Compound, Symmetry, Case, Method, Remark, Result
amorphous Zn67In18Si8Sn7 oxide, -, -, ML-r2SCAN+rVV10, a learned potential made the glass, energy of formation from the elements -1.8 eV atom⁻¹
NaRhF4 (112) surface, I41/a, -, ML-r2SCAN, -, ionization potential 6.6 eV
LaB2O4Cl (10-2) surface, P-1, from the bulk band edges, ML-HSE06, -, ionization potential 8.3 eV
Mn2ScGa, Fm-3m, -, ML-OFR2, -, predicted band-gap energy 0.0 eV
Al0.625Ga0.375As0.125P0.875/ZnS0.5Se0.5 heterojunction on a (001) GaAs substrate, -, -, ML-HSE06 + spin-orbit coupling, this method failed a lab check, valence-band edge of Al0.625Ga0.375As0.125P0.875 above that of ZnS0.5Se0.5 0.5 eV
VTe2I2, C2/m, -, ML-r2SCAN and r2SCAN+rVV10, -, optical dielectric constant 8
Na2W4O13, P-1, -, ML-r2SCAN, -, m_h 4 m_0
Ca3BiN (110) grown on Ru2B3 (10-10), -, -, ML-r2SCAN+rVV10, this method failed a lab check, W_sep 1.7 J m⁻²
B2P2H10, P63mc, -, ML-r2SCAN+rVV10, -, formation energy -0.1 eV atom⁻¹
amorphous bismuth tantalum oxide (Ta/(Bi+Ta) = 0.15), -, -, ML-r2SCAN+rVV10, a learned potential made the glass, energy of formation from the elements -1.7 eV atom⁻¹
MgS0.4375Se0.5625/Hg0.5625Zn0.4375Se heterojunction on a (001) Al0.0625Ga0.9375As substrate, -, -, ML-HSE06 + spin-orbit coupling, this method failed a lab check, valence-band edge of MgS0.4375Se0.5625 above that of Hg0.5625Zn0.4375Se -1.4 eV
"a-Ge–P–Te–Se (35 at.% Ge, 9 at.% P, 28 at.% Te and 28 at.% Se)", -, -, ML-r2SCAN, a learned potential made the glass, low-frequency dielectric constant 18
Sr2HfPdSe6, Pnma, -, ML-r2SCAN+rVV10, -, effective mass of electrons 0.5 m_0
Al, -, nickel dissolved at low concentration, ML-r2SCAN, -, impurity solution energy relative to its pure element -0.9 eV
amorphous S60Zn28Sn12 oxide, -, -, ML-r2SCAN, a learned potential made the glass, low-frequency dielectric constant 7.4
K3V3B2Se5O22, Pm, -, ML-r2SCAN, without LO-TO splitting, highest-frequency Γ mode without LO–TO splitting 1191 cm^-1
YSi3 (100) surface, I4/mmm, -, ML-r2SCAN, -, work function 4.1 eV
MoTe2O7, P21/c, H interstitial (H_i), "an ML model of the study of a defect (r2SCAN+rVV10, against HSE06's band edges)", further charges may be stable, ΔE_f of the defect at midgap under optimal growth conditions for its formation 0.1 eV
La4Sc5Bi4Te5, Immm, -, ML-r2SCAN, -, shear modulus 32 GPa
Pr4N3Br, P63/mmc, -, ML-r2SCAN, -, formation energy -1.6 eV atom⁻¹
ScB3O6 (01-1) surface, P-1, -, an ML model of the study of adsorption in HSE06+D4 (starting from r2SCAN's structures), -, adsorption energy E_ads of OH calculated using HSE06 with the D4 dispersion correction 2.2 eV
Cd2As2O7, Fd-3m, -, ML-r2SCAN+rVV10, -, shear modulus 103 GPa
Al0.125Ga0.875As/InP heterojunction on a (001) GaP substrate, -, -, ML-HSE06 + spin-orbit coupling, this method failed a lab check, valence-band edge of Al0.125Ga0.875As above that of InP 0.2 eV
KNiH9Si2O10 (110) surface, P-1, -, ML-r2SCAN+U, -, γ_surf 0.3 J m⁻²
Mg2SiO4 (100) covered by Ti2AlN (10-10), -, -, ML-r2SCAN+rVV10 with HSE06 band edges, this method failed a lab check, n-type barrier height 2.3 eV
ZnS0.375Se0.3125Te0.3125/In0.8125Al0.1875P on GaP(001), -, -, ML-HSE06 + spin-orbit coupling, this method failed a lab check, valence-band edge of ZnS0.375Se0.3125Te0.3125 above that of In0.8125Al0.1875P 0.0 eV
Fr3Cr2Br9, P63/mmc, -, ML-r2SCAN+U+rVV10, -, K_0 15 GPa
NbMn2AlN2, R3m, -, ML-r2SCAN, -, unscreened plasma frequency 2.7 eV
SrIn2Se2S2, Cccm, -, ML-r2SCAN, -, r2SCAN high-frequency relative permittivity 5.5
Be2ZnTe3, Cc, (010) surface, ML-r2SCAN, -, ionization potential 5.5 eV
R-3c AlF3(10-14) on I-42d AgInSe2(110), -, -, ML-r2SCAN+rVV10, this method failed a lab check, W_sep 0.6 J m⁻²
SrSi/c-BN (001) contact, -, -, ML-r2SCAN with HSE06 band edges, this method failed a lab check, n-type barrier height 2.8 eV